# Estimates from a network trained on simulations for possibly hypothetical materials

ML-r2SCAN run on rhombohedral MoTh₄C₅ (R-3m) finished: shear modulus = 85 GPa